Formula; Method; Remark; Valence band offset (first layer relative to the second layer) [eV]
Ba0.5Ca0.5Hf0.25Ti0.75O3/PbSn0.75Zr0.25O3 (substrate: PbHf0.25Sn0.75O3(001)); an ML model of a dielectric-dependent hybrid+SOC; this method failed a lab check; -0.50
β-Al1.25In0.5Ga0.25O3/β-Ga2O3 (substrate: β-Al0.25Ga1.75O3(010)); an ML model of a dielectric-dependent hybrid+SOC; this method failed a lab check; -0.12
β-AlGaO3/β-Al0.5In0.25Ga1.25O3 (substrate: β-Al1.25In0.5Ga0.25O3(001)); an ML model of a dielectric-dependent hybrid+SOC; this method failed a lab check; -0.15
β-Al0.5In0.25Ga1.25O3/β-Ga0.5Al1.5O3 (substrate: β-Al1.25Ga0.75O3(−201)); an ML model of a dielectric-dependent hybrid+SOC; this method failed a lab check; 0.63
LaGaO3/PbTi0.5Ge0.5O3 on LaGaO3(001); an ML model of a dielectric-dependent hybrid+SOC; this method failed a lab check; -1.15
β-Al0.5Ga1.5O3/β-Al1.25In0.25Ga0.5O3 on β-Al2O3(−201); an ML model of a dielectric-dependent hybrid+SOC; this method failed a lab check; 0.01
K0.5Na0.5Ta0.75Nb0.25O3/Y0.5La0.5ScO3 (substrate: KTaO3(001)); an ML model of a dielectric-dependent hybrid+SOC; this method failed a lab check; -0.01
Ba0.5Ca0.5Hf0.25Sn0.75O3/Na0.5K0.5NbO3 (substrate: SrTiO3(001)); an ML model of a dielectric-dependent hybrid+SOC; this method failed a lab check; -0.54
Ba0.5Ca0.5SnO3/SrTiO3 on La0.5Y0.5Al0.25Lu0.75O3(001); an ML model of a dielectric-dependent hybrid+SOC; this method failed a lab check; -1.00
SrSn0.25Zr0.75O3/PbTiO3 (substrate: NdScO3(001)); an ML model of a dielectric-dependent hybrid+SOC; this method failed a lab check; -1.71
K0.5Ag0.5Nb0.5Sb0.5O3/Y0.5Bi0.5Al0.25Sc0.75O3 (substrate: GdScO3(001)); an ML model of a dielectric-dependent hybrid+SOC; this method failed a lab check; -0.96
PbGeO3/PbSnO3 (substrate: SrZrO3(001)); an ML model of a dielectric-dependent hybrid+SOC; this method failed a lab check; 0.31